Surrogate-model predictions

Crystal, Space group, Case, Functional, Remark, Result
zinc-blende SiGe, -, "Ru occupying one Si site with a single P atom replacing Si as its nearest neighbour, an ordered alloy", ML-predicted HSE06, shallow levels aren't counted, CBM-referenced depth of ε(+2/+1) 0.89 eV
3C-SiC, -, N replacing a C atom next to Sb on the Si site, ML-HSE06, shallow levels aren't counted, charge transition level (+2/+1) below the conduction band minimum 0.56 eV
rhombohedral LaAlO3, -, Zr_Al substitutional defect as a nearest neighbour of the Hf-on-La substitution, surrogate HSE06, shallow levels aren't counted, distance of the +2/+1 level below the conduction band 0.65 eV
diamond, -, "extra, interstitial beryllium atom beside sulfur at a carbon site", ML-HSE06, shallow levels aren't counted, E_C − ε(+1/0) 1.92 eV
germanium, -, Sb at a site normally held by Ge in the first coordination shell of one N atom in an interstitial position, surrogate HSE06, shallow levels aren't counted, +2/+1 thermodynamic level below the CBM 0.74 eV
wurtzite GaN, -, Cd_Ga-K_i complex, ML-predicted HSE06, shallow levels aren't counted, ε(+1/0) measured down from the conduction band edge 3.15 eV
2H-MoS2, P63/mmc, first-neighbour pair formed by substitutional C on the S site and substitutional Zn on the Mo site, estimated HSE06, shallow levels aren't counted, transition level below conduction band (0/-1) 0.83 eV
corundum (Al2O3), -, 1NN complex of Ca occupying one Al site with the F_O substitutional defect, surrogate HSE06, shallow levels aren't counted, E_C − ε(+1/0) 7.45 eV
rock-salt MgO, -, first-neighbour pair formed by interstitial N and one Zn atom in place of a host Mg atom, ML-HSE06, shallow levels aren't counted, ε(+2/+1) measured down from the conduction band edge 5.37 eV
"zircon, ZrSiO4", -, C_Zr-N_O pair, estimated HSE06, shallow levels aren't counted, transition level below conduction band (-1/-3) 1.3 eV
bixbyite In2O3, -, N on O's site next to interstitial K, ML-predicted HSE06, shallow levels aren't counted, depth of the +1/0 level below the CBM 1.15 eV
HfSiO4, I41/amd, complex of Nb at a Hf site and a Zn atom occupying a Hf site, surrogate HSE06, shallow levels aren't counted, energy of the -2/-3 transition below the conduction band bottom 1.45 eV
Si-I, -, nearest-neighbour configuration of a single Cu interstitial and interstitial C, estimated HSE06, shallow levels aren't counted, E_C − ε(0/-1) 0.34 eV
monoclinic ZrO2, -, complex of one Na atom in place of a host Zr atom and Y at a site normally held by Zr at nearest-neighbour separation, estimated HSE06, shallow levels aren't counted, CBM-referenced depth of ε(0/-1) 4.41 eV
tetragonal rutile SnO2, -, single P atom replacing O with F on the O sublattice as its nearest neighbour, estimated HSE06, shallow levels aren't counted, transition level below conduction band (+4/+2) 1.63 eV
m-HfO2, -, Li substituting for Hf immediately neighbouring the N_O substitutional defect, ML-HSE06, shallow levels aren't counted, transition level below conduction band (-2/-4) 2.71 eV